| Compound | Symmetry | Method | Result |
|---|---|---|---|
| Ti2Cs3Cl9 | P6_3/mmc | ML-r²SCAN+U+rVV10 | mh* 12.3 m_0 |
| Ti3ZrTe8 | R-3m | ML-r²SCAN+rVV10 | ħω_p 2.10 eV |